Within ML-DFT (r2SCAN), Ti2Ni21B6 (titanium nickel boride) [R-3m, rhombohedral] is found to have a ρ(300 K) of 27 μΩ-cm.